Task: estimate the ML-r²SCAN result for monoclinic LiS₂ (space group P2₁/c, monoclinic).
Answer: zero point energy 45 meV/atom

Q: What does ML-r²SCAN give for trigonal Ta₇Fe₂₂ReNi₂ (space group P3̄1m, trigonal)?
A: The zero point energy is 36 meV/atom.

Q: What does ML-r²SCAN give for rhombohedral BaCr₂Se₄ (space group R3̄, rhombohedral)?
A: The zero point energy is 28 meV/atom.

Task: estimate the ML-r²SCAN result for SiOSe (space group P213).
Answer: zero point energy 70 meV/atom